Learned estimates of DFT results for possibly hypothetical materials.

Q: What does ML-r2SCAN meta-GGA give for gallium aluminum oxide glass (Ga₀.₆₅Al₀.₃₅O₁.₅) (remark: a learned potential made the glass)?
A: The energy of formation (E_form) is -2.5 eV atom⁻¹.

Task: estimate the ML-r²SCAN and r²SCAN+rVV10 result for Sr₃Al₂As₄ in P-43m, cubic.
Answer: static dielectric constant ε0 16

Task: estimate the ML-r²SCAN+rVV10 result for amorphous Al48Zr33La16Hf3 oxynitride with 39% N (remark: a learned potential made the glass).
Answer: modulus of elasticity 135 GPa

Q: What does ML-r²SCAN+U give for the (0001) face of YGeF₆ in R-3, rhombohedral?
A: The ionization potential (IP) is 7.3 eV.

Task: estimate the ML-r2SCAN meta-GGA result for Zr₈HgPd₇O₂₄ in P2₁, monoclinic.
Answer: static dielectric constant ε0 25

Task: estimate the ML-r2SCAN meta-GGA result for a neutral B vacancy in CaLaB6P6 in P-62m (B-rich).
Answer: defect formation energy 1.4 eV

Task: estimate the ML-r²SCAN+rVV10 result for Mn₂FePo₂Te in Pmmn, orthorhombic.
Answer: bulk modulus B0 23 GPa

Task: estimate the ML-r2SCAN meta-GGA result for the (1 2 3) face of Hf₃Pt₂Ga₉ in Immm, orthorhombic.
Answer: vacuum work function 4.4 eV

Q: What does ML-HSE06 hybrid DFT give for Fr₂SnAs₂S₆ in P-3m1, trigonal?
A: The estimated E_gap is 1.3 eV.

Task: estimate the ML-DD-RSH-CAM result for Li substituting for Zn (Li(Zn)) in NaZnSb in Pnma, orthorhombic (remark: further charges may be stable).
Answer: ε(0/-1) − Ev 0.0 eV

Q: What does ML-r2SCAN meta-GGA give for the (1 1 0) face of La₃Ni₂Ga₃ in C2/m, monoclinic?
A: The surface formation energy is 1.0 J m⁻².

Q: What does ML-r²SCAN+rVV10 give for Cs2SnGeI6 in Fm-3m (at 300 K)?
A: The lattice thermal conductivity κl in the absence of isotopic disorder is 0.5 W m-1 K-1.

Task: estimate the ML-r2SCAN meta-GGA result for BaSrCo₂O₄ in Cmcm, orthorhombic.
Answer: modulus of rigidity (G) 41 GPa

Q: What does ML-r²SCAN with HSE06's shift give for lanthanum scandium oxide glass (La₀.₅₇Sc₀.₄₃O₁.₅) (remark: a learned potential made the glass; this method failed a lab check)?
A: The estimated Tauc gap energy ET is 5.2 eV.

Q: What does ML-HSE06 with spin-orbit coupling where it matters, averaged at 300 K, over all directions give for CsPO3 in P21/c?
A: The HSE06 mean hole effective mass mh* is 19 m_0.

Q: What does ML-r2SCAN meta-GGA give for the (0 1 0) face of Ca₂Al₃Ge in Pmm2, orthorhombic?
A: The surface formation energy is 1.0 J m⁻².